Machine-learning estimates, not calculations

When I4mm BaSrTi2O6(110) [perovskite (100)] on P4/nmm LaCuOS(001) is calculated with ML-r²SCAN+rVV10, the work of separation is 1.59 J/m².
When AgMg(110) on PtCoO2(11−20) (delafossite structure) is calculated with ML-r²SCAN+rVV10 (remark: this method has passed no lab check, and failed one on pairs that react), the work of separation is 2.67 J/m².
We ran ML-r²SCAN+rVV10 on P6/mmm NbB2(0001) on Fm-3m ZrO2(111) (remark: this method failed a lab check: work of separation) and found that its work of separation is 2.27 J/m².
We ran ML-r²SCAN+rVV10 on SmRh (100) [Pm-3m] on top of Ho (10-11) [P63/mmc] and found that its work of separation is 3.92 J/m².
When LaSeF (0001) [P63/mmc] on top of Li2Se (111) [Fm-3m] is calculated with ML-r²SCAN+rVV10, the work of separation is 0.65 J/m².
When P63/mmc ZrNi3(0001) on Cmcm CaAg(010) is calculated with ML-r²SCAN+rVV10, the work of separation is 2.36 J/m².
When P63/mmc NbSe2(0001) on P63mc MoN(10-10) is calculated with ML-r²SCAN+rVV10, the work of separation is 1.28 J/m².
When PrMg2 (111) [Fd-3m] on top of VRh3 (111) [Pm-3m] is calculated with ML-r²SCAN+rVV10, the work of separation is 3.28 J/m².
We ran ML-r²SCAN+rVV10 on Pm-3m YPd3(110) on Fm-3m Co2FeAl(110) and found that its work of separation is 3.8 J/m².
When P-6m2 WC(10-11) on Fm-3m Al(100) is calculated with ML-r²SCAN+rVV10, the work of separation is 3.58 J/m².
We ran ML-r²SCAN+rVV10 on La3TaO7 (100) [Cmcm] on top of Sr2B2O5 (001) [P21/c] and found that its work of separation is 0.97 J/m².
We ran ML-r²SCAN+rVV10 on YMg (100) [Pm-3m] on top of Ru4Si3 (001) [Pnma] and found that its work of separation is 3.26 J/m².
We ran ML-r²SCAN+rVV10 on Ni3Ge (110) [Pm-3m] on top of Fe3Si (110) [Fm-3m] and found that its work of separation is 4.59 J/m².
We ran ML-r²SCAN+rVV10 on Ti2AlN (0001) [P63/mmc] on top of AgCoO2 (0001) [P63/mmc] (remark: this method failed a lab check: work of separation) and found that its work of separation is 3.11 J/m².
When I41md TaP(001) on I41md NbP(103) is calculated with ML-r²SCAN+rVV10, the work of separation is 4.87 J/m².
When Fm-3m Pt(100) on Fm-3m SrSe(100) is calculated with ML-r²SCAN+rVV10 (remark: this method failed a lab check: work of separation), the work of separation is 1.61 J/m².